# Learned estimates of DFT results for possibly hypothetical materials (not simulated directly)

ML-r2SCAN+rVV10 run on monoclinic PtTeS₄ (space group C2/m) finished: universal anisotropy index = 7
ML-r2SCAN+rVV10 run on monoclinic Ca₃Zr₂Se₇ (space group C2/m) finished: universal anisotropy index = 0.9
ML-r²SCAN run on Zr2ZnCu3Ni3Pt12 (space group P2221) finished: universal anisotropy index = 0.4
ML-r²SCAN run on monoclinic Zn₂InTaO₆ (space group C2/m) finished: universal anisotropy index = 0.5
ML-r²SCAN run on Zr7TaN8 (space group P-6m2) finished: universal anisotropy index = 0.07
ML-r²SCAN run on orthorhombic La₉Ti₅Ga₂Ge₁₃ (space group Cmcm) finished: universal anisotropy index = 0.19
ML-r2SCAN+rVV10 run on monoclinic SnTa₂Te₄ (space group P2₁/c) finished: universal anisotropy index = 3
ML-r²SCAN run on P6Si2S (space group P-62m) finished: universal anisotropy index = 5
ML-r2SCAN+U run on trigonal Pb₂NiF₆ (space group P3̄) finished: universal anisotropy index = 0.5
ML-r²SCAN run on tetragonal Ca₃Ag₂Zn (space group P4/mmm) finished: universal anisotropy index = 0.22
ML-r²SCAN run on HfCoRh4Zn2 (space group P4/mmm) finished: universal anisotropy index = 0.4
ML-r²SCAN run on Y12Fe6Zr (space group Im-3) finished: universal anisotropy index = 0.10
ML-r²SCAN run on Sc3Au4In2 (space group C2/m) finished: universal anisotropy index = 0.9
ML-r²SCAN run on rhombohedral La₄Y₂TeSe (space group R3) finished: universal anisotropy index = 0.5
ML-r²SCAN run on Zr4BeCu (space group P4/mcc) finished: universal anisotropy index = 1.8
ML-r²SCAN run on CrRhF6 (space group R-3) finished: universal anisotropy index = 4
ML-r2SCAN+rVV10 run on rhombohedral RbLaTeSe (space group R3m) finished: universal anisotropy index = 0.8
ML-r²SCAN run on monoclinic CoPdP₄ (space group P2/m) finished: universal anisotropy index = 1.3
ML-r2SCAN+U run on K9Na3V4F24 (space group P21/c) finished: universal anisotropy index = 0.14
ML-r²SCAN run on hexagonal Ti₂Ru₁₂P₇ (space group P6̄) finished: universal anisotropy index = 0.09
ML-r²SCAN run on cubic Ba₂Sr₆PdAu (space group Fm3̄m) finished: universal anisotropy index = 0.15
ML-r²SCAN run on orthorhombic HfCuZn₂ (space group Pmmn) finished: universal anisotropy index = 0.8
ML-r²SCAN run on orthorhombic La₃Sc₅O₁₂ (space group I2₁2₁2₁) finished: universal anisotropy index = 0.10
ML-r²SCAN run on orthorhombic ScCoAl₄ (space group Pmma) finished: universal anisotropy index = 0.3
ML-r2SCAN+rVV10 run on monoclinic Sn₆S₅Se (space group C2/m) finished: universal anisotropy index = 1.7
ML-r²SCAN run on LaTi4S8 (space group R-3m) finished: universal anisotropy index = 0.8
ML-r²SCAN run on tetragonal Ti₃BaTc₄ (space group P4/mmm) finished: universal anisotropy index = 3
ML-r²SCAN run on MoS (space group C2/m) finished: universal anisotropy index = 3
ML-r²SCAN run on orthorhombic PrNi₄B (space group Pmma) finished: universal anisotropy index = 0.12
ML-r²SCAN run on BaZnAsO (space group P-3m1) finished: universal anisotropy index = 0.3
ML-r²SCAN run on tetragonal Al₆FeCo (space group I4/mmm) finished: universal anisotropy index = 0.9
ML-r2SCAN+rVV10 run on La15Zr2In4Bi8 (space group P-3m1) finished: universal anisotropy index = 0.6